Estimates for ideal, clean interfaces

Within ML-estimated r2SCAN+rVV10, I4/mmm Mn2Au(001) on Pnma YCrO3(100) (remark: this method failed a lab check: work of separation) is found to have a work of interfacial separation of 2.07 J/m2.